Rough figures, taken from calculations and perturbed at random

Formula  Case  Functional  (+/0) CTL above the VBM [eV]
4H-silicon carbide  complex formed by an O interstitial and Sc on the Si site  approximate HSE06 hybrid DFT  0.44